ML estimates for real and hypothetical materials:

At the ML-r²SCAN+rVV10 with HSE06 band edges level, Cu3Au (111)/La-terminated lanthanum oxyorthosilicate (010) shows an electron barrier height of 2.67 eV.
According to ML-r2SCAN, silicon (001) contacted by Ti2Pd3, with In segregation has an interfacial energy of 0.30 J/m2.
At the ML-r2SCAN level, Zn in the Ag matrix (T = 900 K) shows a ΔG_seg at grain boundaries of -0.15 eV.
According to ML-r²SCAN and r²SCAN+rVV10, RbThS2F (P21/m) has an ε_s of 9.5.
According to ML-HSE06 + SOC, the Ga0.875In0.125As/Al0.125Ga0.875As0.625P0.375 heterojunction, pseudomorphic on AlAs0.0625P0.9375(110) (remark: this method failed a lab check) has a valence band offset E_v(first layer) − E_v(second layer) of 0.42 eV.
At the ML-r2SCAN level, Hf3CoBe3B2 (P-62m) shows a shear modulus G of 125 GPa.
According to an ML model of a dielectric-dependent hybrid + SOC, the PbSn0.25Hf0.75O3/lanthanum scandate heterojunction, pseudomorphic on KTaO3(001) (remark: this method failed a lab check) has a conduction band offset E_c(second layer) − E_c(first layer) of 2.47 eV.
At the ML-r2SCAN level, Y5ZnSn3 (10-10) (P63/mcm, No. 193) shows a surface energy γ of 1.03 J/m2.
At the ML-r²SCAN+rVV10 level, Al2Ti3O9 (Pna21, No. 33) shows a shear modulus G of 97 GPa.
According to ML-r²SCAN+rVV10 with HSE06 band edges, the hexagonal Ta4AlC3 (0001)/columbite calcium metaniobate (010) interface (remark: this method failed a lab check) has an electron barrier height of 0.93 eV.
At the ML-r2SCAN level, SrS (100) (Fm-3m, No. 225) shows a valence band maximum below the vacuum level of 4.75 eV.
At the ML-r²SCAN+rVV10 level, YInN (11-20) (R-3m, No. 166) shows a surface energy γ of 1.05 J/m2.